Values estimated by a neural network for materials that may not exist (not first-principles results):

Calculations on monoclinic BaPt4As6 (#15) with ML-DFT (r2SCAN) yield a hole eff. mass of 0.4 m₀.
With ML-r2SCAN+rVV10, we obtain for cubic In2BAsP2 (#205) a hole eff. mass of 0.4 m₀.
Calculations on triclinic K3Rb4TlV8O24 (#2) with ML-DFT (r2SCAN) yield a hole eff. mass of 17 m₀.
Calculations on monoclinic C10H8Br2ZnI2N2 (#14) with ML-r2SCAN+rVV10 yield a hole eff. mass of 4 m₀.
Calculations on orthorhombic Cs2CuCdGaS4 (#46) with ML-DFT (r2SCAN) yield a hole eff. mass of 3 m₀.
With ML-r2SCAN+rVV10, we obtain for monoclinic Si12H22N4O2 (#4) a hole eff. mass of 4 m₀.
Calculations on cubic KIn3F6 (#225) with ML-DFT (r2SCAN) yield a hole eff. mass of 4 m₀.
Calculations on trigonal BiFeTeO6 (#149) with ML-DFT (r2SCAN) yield a hole eff. mass of 0.9 m₀.
With ML-DFT (r2SCAN), we obtain for orthorhombic CsBaVO4 (#62) a hole eff. mass of 5 m₀.
With ML-r2SCAN+rVV10, we obtain for Sr3Ce2ThAs6 (C2/m) a hole eff. mass of 1.2 m₀.
With ML-DFT (r2SCAN), we obtain for rhombohedral Y6WO12 (#148) a hole eff. mass of 4 m₀.
Calculations on C2H5RhINS (P31c) with ML-r2SCAN+rVV10 yield a hole eff. mass of 2.3 m₀.
With ML-DFT (r2SCAN), we obtain for hexagonal Sr2Ga2AsPO2 (#186) a hole eff. mass of 0.5 m₀.
Calculations on orthorhombic Li24Fe10Ge5O36 (#38) with ML-r2SCAN+U yield a hole eff. mass of 18 m₀.
With ML-DFT (r2SCAN), we obtain for RbCsRe2O8 (C2/m) a hole eff. mass of 11 m₀.
Calculations on trigonal Cs2PdC2 (#164) with ML-DFT (r2SCAN) yield a hole eff. mass of 0.9 m₀.
Calculations on rhombohedral K3AgU3S8 (#166) with ML-r2SCAN+rVV10 yield a hole eff. mass of 5 m₀.
Calculations on orthorhombic SrAl2Se4 (#66) with ML-r2SCAN+rVV10 yield a hole eff. mass of 0.9 m₀.
With ML-DFT (r2SCAN), we obtain for monoclinic MgCdCu2O4 (#4) a hole eff. mass of 2.2 m₀.
With ML-r2SCAN+rVV10, we obtain for cubic Tl7H7IO (#216) a hole eff. mass of 1.0 m₀.
With ML-DFT (r2SCAN), we obtain for cubic LiGdNiSn (#216) a hole eff. mass of 0.4 m₀.
Calculations on monoclinic RuO(NbO4) (#15) with ML-DFT (r2SCAN) yield a hole eff. mass of 1.5 m₀.
With ML-r2SCAN+rVV10, we obtain for orthorhombic ordered ZrI2.5Br0.5 (#38) a hole eff. mass of 0.4 m₀.
Calculations on triclinic CaSc2(SeO3)4 (#1) with ML-r2SCAN+U yield a hole eff. mass of 5 m₀.
With ML-r2SCAN+rVV10, we obtain for LaZnInTe3 (C2/c) a hole eff. mass of 0.5 m₀.
Calculations on monoclinic FrTiGaS2O10 (#12) with ML-DFT (r2SCAN) yield a hole eff. mass of 5 m₀.
With ML-r2SCAN+rVV10, we obtain for triclinic Cs3Rb3CaI4Cl4 (#2) a hole eff. mass of 6 m₀.
With ML-r2SCAN+rVV10, we obtain for triclinic Ag14Co2Te9 (#2) a hole eff. mass of 0.6 m₀.
Calculations on Fr2YCuBr6 (Fm-3m) with ML-r2SCAN+rVV10 yield a hole eff. mass of 2.1 m₀.
Calculations on triclinic C11H11BrS3Si (#2) with ML-r2SCAN+rVV10 yield a hole eff. mass of 7 m₀.
Calculations on orthorhombic LaV2O6(BrO3) (#57) with ML-DFT (r2SCAN) yield a hole eff. mass of 6 m₀.
With ML-DFT (r2SCAN), we obtain for cubic Ba6PoTe8 (#225) a hole eff. mass of 1.4 m₀.